Calculated results with some random noise added

According to approximate HSE06, the S_C-C_i pair in 4H-SiC (remark: S_C–C_i(+3) is lower with its parts further apart; the host may rearrange around S_C–C_i(+3)) has a binding energy for S_C(+2) + C_i(+1) → S_C–C_i(+3) of -1.73 eV.